At the ML-DFT (PBEsol) level, NbW₃ in C2/m, monoclinic shows a rigidity modulus of 128 GPa.